Machine-learning estimates, not calculations

Formula  Theory  Remark  Work of separation [J/m²]
Li2S (111) deposited on InP (111)A  ML-predicted r2SCAN+rVV10  -  0.8
P4/mmm CoPt(100) on P-421c Pd4Se(100)  ML-predicted r2SCAN+rVV10  -  3.6
Ni3Sn4 (100) deposited on RbYS2 (0001)  ML-predicted r2SCAN+rVV10  this method failed a lab check: work of separation  0.3
TiTc (110) deposited on PdCu3 (110)  ML-predicted r2SCAN+rVV10  -  3.9
Ni(001) on Ta2O5(100) (B-type pentoxide structure)  ML-predicted r2SCAN+rVV10  this method failed a lab check: a work of adhesion's change between two substrates  1.4
TaNi3 (100) deposited on Pd20Te7 (11-20)  ML-predicted r2SCAN+rVV10  -  3.3
P-3m1 Ni2In3(0001) on Pnma Fe3C(010)  ML-predicted r2SCAN+rVV10  -  3
Pt (100) deposited on Sn (100)  ML-predicted r2SCAN+rVV10  -  3.7